Surrogate-model predictions

polar orthorhombic hafnium oxide in Pca2_1, C_O-S_O | ML-estimated HSE06 (remark: shallow levels aren't counted) | (0/−2) transition level above the valence band: 3.74 eV
m-zirconia, Cu_Zr-K_i | ML-HSE06 (remark: shallow levels aren't counted) | (0/−1) acceptor level above the valence band: 1.74 eV
diamond cubic silicon in Fd-3m, Hf_Si-In_Si | ML-HSE06 (remark: shallow levels aren't counted) | (0/−1) acceptor level above the valence band: 0.5 eV
θ-alumina in C2/m, Mg_Al-F_i | ML-predicted HSE06 (remark: shallow levels aren't counted) | (0/−1) acceptor level above the valence band: 1.2 eV
wurtzite GaN in P63mc, Ti on Ga's site next to interstitial Co | ML-HSE06 (remark: shallow levels aren't counted) | (+2/+1) double donor level above the valence band: 2.09 eV
monoclinic HZO in Pc, Y_Zr-F_i, long-range-ordered alloy | ML-predicted HSE06 (remark: shallow levels aren't counted) | (0/−1) acceptor level above the valence band: 1.27 eV
alpha-quartz silica, Ag_Si-Cr_i | surrogate HSE06 (remark: shallow levels aren't counted) | (+1/0) donor level above the valence band: 2.61 eV